Estimates, from a fitted model

# ML-estimated ionisation potential [eV]; ML-estimated band gap energy [eV]; ML-estimated heat of formation [eV/atom]
beryllium iron tin phosphide BeFe3SnP5, 5.2 0.24 -0.43
CH5N2PI3, 5.6 2.19 -0.25
CH5N2SnO3, 7.2 4.16 -0.78
barium lanthanum titanium oxide Ba0.93La0.07TiO3, 6.7 3.28 -3.5
BaAuSeF, 4.9 2.31 -2.1
iron fluoride FeF, 5.0 3.46 -1.7
RuS1.568Se0.392 [Pa-3], 5.4 1.26 -0.68
PtI2, 5.7 1.66 -0.16